Machine-learning estimates for known or invented materials

We ran ML-r2SCAN+U+rVV10 on CrGaCdO4 (Cm, #8) (remark: without LO-TO splitting) and found that its highest zone-center phonon frequency is 688 cm⁻¹.
When the (010) VIr surface (Cmmm, #65) is calculated with ML-RPBE, the adsorption energy of S by RPBE is -2.26 eV.
When the Rh2P/Si(001) interface is calculated with ML-r2SCAN with HSE06 band edges (remark: this method failed a lab check), the electron barrier is 0.49 eV.
We ran ML-r2SCAN+U+rVV10 on Ni(OH)Br (C2/m) and found that its mean electron effective mass is 5.5 electron masses.
When Hf0.05Sb0.19Te0.76 glass is calculated with ML-r2SCAN+rVV10 (remark: a learned potential made the glass), the formation energy is -0.03 eV/atom.
When the point defect O_Cl in MoErO4Cl (C2/m, #12) is calculated with ML-HSE (remark: further charges may be stable; 4f levels left out), the transition level above valence band (0/-1) is 1.99 eV.
When SnAgRb2Br5 (Cmc2_1, #36) is calculated with ML-r2SCAN+rVV10, the formation energy is -1.27 eV per atom.
When Al2PtSe4 (P-3m1, #164) is calculated with ML-r²SCAN, the formation energy is -0.76 eV per atom.